Surrogate-model predictions

wurtzite ZnO, migration of the Br_{O}–V_{O} pair, +1 charge state by ML-predicted r2SCAN => migration barrier 2.52 eV
wurtzite GaN, complex formed by C incorporated on the N sublattice and Hf incorporated on the Ga sublattice by ML-HSE06 => binding energy (positive if they attract) (between neutral defects) 2.91 eV
monoclinic HfO2 (P2_1/c), complex formed by Al incorporated on the Hf sublattice and interstitial Be by ML-HSE06 (remark: shallow levels aren't counted) => transition level above valence band (+1/-1) 4.72 eV
HfZrO4 (Pc), complex formed by a Zr vacancy and interstitial N, chemically ordered alloy by ML-HSE06 (remark: shallow levels aren't counted) => transition level above valence band (-2/-3) 3.21 eV
β-Ga2O3 (C2/m), C on Ga's site next to interstitial Cl by ML-estimated HSE06 => binding energy (positive if they attract) (C_Ga(+1) + Cl_i(0) → C_Ga–Cl_i(+1)) 1.44 eV
wurtzite BeO, complex formed by Ag incorporated on the Be sublattice and Y incorporated on the Be sublattice by surrogate HSE06 => binding energy (positive if they attract) (between neutral defects) 6.71 eV
SnO (P4/nmm), In migration by the interstitial mechanism, tetragonal, charge +1 by ML-estimated HSE06 => migration barrier 0.72 eV
diamond cubic Si (Fd-3m), interstitial Si next to interstitial Si by ML-estimated HSE06 => binding energy (positive if they attract) (Fermi level at mid-gap) 3.29 eV
rutile GeO2 (P42/mnm), vacancy of Ge next to interstitial C by estimated HSE06 => binding energy (positive if they attract) (v_Ge(-1) + C_i(+4) → v_Ge–C_i(+3)) 5.22 eV
rutile SnO2, complex formed by C incorporated on the Sn sublattice and Ge incorporated on the Sn sublattice by surrogate HSE06 => binding energy (positive if they attract) (C_Sn(+1) + Ge_Sn(+1) → C_Sn–Ge_Sn(+2)) 0.52 eV
4H-SiC, migration of the Hf_{Si}–V_{Si} pair, -2 charge state by surrogate HSE06 => migration barrier 3.7 eV
CuAu-I ordered InGaAs2 (P-4m2), Cd on Ga's site next to a vacancy of Ga, an ordered alloy by ML-estimated HSE06 (remark: shallow levels aren't counted) => transition level above valence band (-1/-2) 0.2 eV
α-Al2O3, complex formed by C incorporated on the Al sublattice and interstitial Be by estimated HSE06 => binding energy (positive if they attract) (between neutral defects) 5.01 eV
LaAlO3 (R-3c), Ca migration by the interstitial mechanism, rhombohedral, charge +2 by ML-predicted HSE06 => migration barrier 1.42 eV
cubic Y2O3, complex formed by interstitial Cu and a native O interstitial by ML-HSE06 (remark: shallow levels aren't counted) => transition level above valence band (0/-1) 2.85 eV
3C-GaP, complex formed by Te incorporated on the P sublattice and Te incorporated on the P sublattice by estimated HSE06 => binding energy (positive if they attract) (Te_P(+1) + Te_P(+1) → Te_P–Te_P(+2)) -0.41 eV
bixbyite In2O3 (Ia-3), complex formed by Na incorporated on the In sublattice and a native O interstitial by estimated HSE06 (remark: shallow levels aren't counted) => transition level below conduction band (-1/-2) 0.39 eV
B1 MgO, complex formed by F incorporated on the O sublattice and a Mg vacancy by ML-HSE06 => binding energy (positive if they attract) (Fermi level at the conduction band's bottom) 1.36 eV
α-quartz SiO2 (P3221), N on O's site next to interstitial O by ML-predicted HSE06 => binding energy (positive if they attract) (N_O(+1) + O_i(0) → N_O–O_i(+1)) 2.53 eV
zinc blende GaAs, complex formed by Sc incorporated on the Ga sublattice and Sr incorporated on the Ga sublattice by surrogate HSE06 => binding energy (positive if they attract) (between neutral defects) 0.05 eV
diamond (C), complex formed by a substitutional S dopant and a substitutional Te dopant by ML-predicted HSE06 => binding energy (positive if they attract) (S_C(+1) + Te_C(+1) → S_C–Te_C(+2)) 0.65 eV
HfSiO4 (I41/amd), Al on Hf's site next to Nb on Hf's site by ML-predicted HSE06 => binding energy (positive if they attract) (Al_Hf(-1) + Nb_Hf(-2) → Al_Hf–Nb_Hf(-3)) -0.44 eV
wurtzite AlN (P63mc), Br on N's site next to C on N's site by estimated HSE06 => binding energy (positive if they attract) (Fermi level at mid-gap) 1.24 eV
2H-MoS2 (P6_3/mmc), complex formed by O incorporated on the S sublattice and S on the Mo site by estimated HSE06 => binding energy (positive if they attract) (O_S(0) + S_Mo(0) → O_S–S_Mo(0)) 0.39 eV
Cu2O (Pn-3m), Ag migration by the interstitial mechanism, cuprite, charge +2 by ML-estimated HSE06 => migration barrier 0.43 eV
c-BN, complex formed by S incorporated on the N sublattice and Sc incorporated on the B sublattice by ML-estimated HSE06 => binding energy (positive if they attract) (S_N(+1) + Sc_B(0) → S_N–Sc_B(+1)) -0.4 eV
2H-WSe2, complex formed by K incorporated on the W sublattice and Sn incorporated on the W sublattice by ML-predicted HSE06 => binding energy (positive if they attract) (K_W(-1) + Sn_W(-1) → K_W–Sn_W(-2)) 0.54 eV
zinc-blende AlAs (F-43m), F on As's site next to Hf on Al's site by ML-estimated HSE06 (remark: shallow levels aren't counted) => transition level above valence band (+1/-1) 1.44 eV
zinc blende SiGe, complex formed by Se incorporated on the Ge sublattice and a Si vacancy, chemically ordered alloy by surrogate HSE06 (remark: shallow levels aren't counted) => transition level above valence band (0/-1) 0.62 eV
beta-Si3N4 (P6_3/m), complex formed by Ti incorporated on the Si sublattice and interstitial Mn by ML-HSE06 => binding energy (positive if they attract) (Ti_Si(0) + Mn_i(0) → Ti_Si–Mn_i(0)) 1.06 eV
tetragonal ZrO2, migration of the Ga_{O}–V_{O} pair, +1 charge state by surrogate r2SCAN => migration barrier 2.55 eV
fluorite-type CaF2, I_{i} diffusion, -1 charge state by surrogate r2SCAN => migration barrier 0.9 eV